# Learned estimates of DFT results for known or invented materials (not first-principles results)

Task: estimate the ML-r2SCAN result for La3In on top of germanium(100).
Answer: interface energy -1.94 J/m²

Task: estimate the ML-r2SCAN result for Ni3Sb on top of AlGaN2(000-1).
Answer: interface energy 1.89 J/m²

Task: estimate the ML-r2SCAN result for cobalt on top of gallium phosphide (100).
Answer: interface energy 1.49 J/m²

Q: What does ML-r2SCAN give for Hf2Pd on top of aluminum arsenide (110)?
A: The interface energy is 0.59 J/m².

Q: What does ML-r2SCAN give for V3Pt on top of zinc sulfide (110)?
A: The interface energy is 1.12 J/m².

Q: What does ML-r2SCAN give for HfMo2 on BAs(001)?
A: The interface energy is 0.77 J/m².

Task: estimate the ML-r2SCAN result for VNi2 on top of aluminum phosphide (110).
Answer: interface energy 0.84 J/m²

Q: What does ML-r2SCAN give for Ta3B4 on Si(001), with segregated Mg?
A: The interface energy is 1.62 J/m².

Task: estimate the ML-r2SCAN result for niobium nitride on top of germanium(100).
Answer: interface energy 0.82 J/m²

Task: estimate the ML-r2SCAN result for tungsten carbide on top of AlGaSb2(001).
Answer: interface energy 2.43 J/m²

Q: What does ML-r2SCAN give for La3In on top of indium arsenide (110)?
A: The interface energy is -2.38 J/m².

Q: What does ML-r2SCAN give for Sr on BP(110)?
A: The interface energy is -0.62 J/m².

Task: estimate the ML-r2SCAN result for Mg2La on top of aluminum arsenide (110).
Answer: interface energy -0.76 J/m²

Q: What does ML-r2SCAN give for tin on top of gallium antimonide (110)?
A: The interface energy is 0.35 J/m².

Task: estimate the ML-r2SCAN result for Sc3CoC4 on top of silicon(110), with Ga segregated at the interface.
Answer: interface energy 0.35 J/m²

Q: What does ML-r2SCAN give for titanium phosphide on top of boron phosphide (001)?
A: The interface energy is 1.73 J/m².

Task: estimate the ML-r2SCAN result for Ru2B on top of silicon(110), with Be segregated at the interface.
Answer: interface energy -0.47 J/m²

Q: What does ML-r2SCAN give for gallium on top of gallium phosphide (100)?
A: The interface energy is 0.69 J/m².

Task: estimate the ML-r2SCAN result for magnesium on top of diamond(100).
Answer: interface energy 3.50 J/m²

Task: estimate the ML-r2SCAN result for scandium on top of indium phosphide (100).
Answer: interface energy -3.19 J/m²

Task: estimate the ML-r2SCAN result for NbRh3 on top of 3C-SiC(100).
Answer: interface energy 1.55 J/m²

Q: What does ML-r2SCAN give for PtGe on InAlAs2(001)?
A: The interface energy is 0.63 J/m².

Task: estimate the ML-r2SCAN result for tantalum disilicide on top of β-Ga2O3(-201).
Answer: interface energy 0.18 J/m²

Q: What does ML-r2SCAN give for palladium monogermanide on top of indium phosphide (100)?
A: The interface energy is 0.75 J/m².